ML estimates for possibly hypothetical materials (not simulated directly):

YPdIn (P63/mmc) by ML-r2SCAN+rVV10 → formation energy -0.8 eV per atom
SrCu2Ni2AgO8 (I4mm) by ML-r²SCAN → formation energy -1.0 eV per atom
a-(TiO2)0.333(TeO2)0.312(PbO)0.28(Bi2O3)0.075 by ML-r²SCAN (remark: a learned potential made the glass) → static dielectric constant 25
Zn2GeCrRe2O14 (P4/mmm) by ML-r2SCAN+U+rVV10 → shear modulus 35 GPa
MgCd2S3 (Cc, monoclinic), point defect H_i, at the defect's most favorable μ limit by ML-r2SCAN+rVV10 with HSE06 band edges (remark: further charges may be stable) → formation energy with Fermi level in mid gap 1.4 eV
a-(SiO2)0.61(TiO2)0.39 by ML-r²SCAN (remark: a learned potential made the glass) → estimated gap with tail states 3.3 eV
Bi3Te2O (P-3m1, trigonal), Bi and Te on each other's sites, charge: 0 by ML-r2SCAN+rVV10 → energy to exchange two nearby atoms 0.0 eV
a-As14Te80S6 by ML-r2SCAN+rVV10 (remark: a learned potential made the glass) → density 5.5 g/cm³
LiBiCuSbS4(010) slab (Pmn21, orthorhombic), from the bulk band edges by ML-HSE → ionization energy 5.8 eV
Ni3Sb on GaAs (110) by ML-r²SCAN → interface energy 0.7 J/m²
ordered AuSe0.5S0.5 (Cm, monoclinic) by ML-r²SCAN → hole mass 0.6 m_e
KPtVO4 (P42/mnm, tetragonal), point defect Mn_V by ML-HSE (remark: further charges may be stable) → transition level above valence band (0/-1) 1.6 eV
AgZn2AlS4 (R3m, rhombohedral) by ML-r2SCAN+rVV10 → shear modulus 26 GPa
C (P63/mmc, hexagonal), dilute Pd solute by ML-r2SCAN+rVV10 → heat of solution from its element 6.2 eV
TaPt5Zn (P4/mmm, tetragonal) by ML-r²SCAN → formation energy -0.7 eV per atom
Al(001) on TaC(001) (rock salt structure) by ML-r2SCAN+rVV10 (remark: this method failed a lab check) → work of separation 1.8 J/m²